non-crystalline Si0.26Se0.74 by ML-r2SCAN+D3 (remark: a learned potential made the glass) -> estimated band gap E_g excluding band-tail states 2.16 eV
non-crystalline Al0.59Mg0.41O1.295 by ML-r2SCAN (remark: a learned potential made the glass) -> estimated band gap (tail states included) 3.74 eV
non-crystalline Sb0.2Te0.56S0.24 by ML-HSE06 (remark: a learned potential made the glass) -> estimated band gap E_g excluding band-tail states 1.26 eV
non-crystalline Ge0.32Te0.11Se0.57 by ML-HSE06 (remark: a learned potential made the glass) -> estimated band gap E_g excluding band-tail states 1.98 eV